# Approximate values from a learned model for materials that may not exist

[ML-r2SCAN] AlBa3F2GaO5 (space group No. 139): electronic permittivity = 3.45
[ML-HSE06] Ba2Ga2Se5 (space group No. 15): electronic permittivity = 5.47
[ML-HSE06] Ba2NdO6Ru (space group No. 148): electronic permittivity = 5.02
[ML-r2SCAN] B2BeNa2O5 (space group No. 15): electronic permittivity = 2.40
[ML-r2SCAN] YAg3GeF8 (space group C2/c): electronic permittivity by r2SCAN = 3.03
[ML-r2SCAN] Lu2Pd3S6 (space group No. 229): electronic permittivity by r2SCAN = 9.4
[ML-r²SCAN+rVV10 and HSE06] Cl5KMnSn (space group No. 15): electronic permittivity = 3.15
[ML-HSE06] cesium diiodobromide (space group No. 62): electronic permittivity = 3.94
[ML-HSE06] langasite-type Ba3Fe3NbO14Si2: electronic permittivity = 3.58
[ML-r2SCAN] NaWS4 (space group P2): electronic permittivity by r2SCAN = 6.00
[ML-HSE06] brownmillerite GaO5ScSr2: electronic permittivity = 3.49
[ML-r2SCAN] O14RbTe3TlW (space group No. 8): electronic permittivity by r2SCAN = 4.26
[ML-HSE06] BiNbO8Zr2 (space group No. 2): electronic permittivity = 5.07
[ML-r²SCAN and r²SCAN+rVV10] AlCuSe8Zn6 (space group No. 216): electronic permittivity = 6.65
[ML-r2SCAN] CuScSiS4 (space group I-4): electronic permittivity = 6.04
[ML-HSE06] LiSrPO4 (space group P-3m1): electronic permittivity = 2.58